compound	space group	theory	conduction-band density-of-states effective mass [m₀]
Na2C2O4	P-6	ML-r²SCAN	3.7